Estimated by a model fitted to DFT

formula & symmetry & case & functional & result \\
\hline
HfZrO$_{4}$ & Pc & Cu$_\text{i}$–Mg$_\text{Hf}$ complex, alloy with ordered site occupancy & surrogate HSE06 & binding energy for Mg$_\text{Hf}$′′ + Cu$_\text{i}$′ ⇌ (Mg$_\text{Hf}$-Cu$_\text{i}$)′′′ (energy released on pairing) 0.19 eV \\
2H-WSe2 & P63/mmc & interstitial K next to interstitial N & estimated HSE06 & binding energy for K$_\text{i}^{•}$ + N$_\text{i}^{•}$ ⇌ (K$_\text{i}$-N$_\text{i}$)$^{••}$ (energy released on pairing) -0.02 eV \\